| formula | space group | method | ΔE_f [eV atom⁻¹] |
|---|---|---|---|
| Br2Cl4KRbSn | C2/m, monoclinic | ML-r²SCAN+U | -1.58 |